ML-r2SCAN+rVV10 and r2SCAN gives BaCuSe (P4cc, no. 103) an elastic constant (C13) of 32 GPa.

ML-DFT (r2SCAN) predicts that TmCdCo$_{6}$Ni$_{2}$Pb$_{8}$ (Pmmm, no. 47) has an elastic constant (C13) of 50 GPa.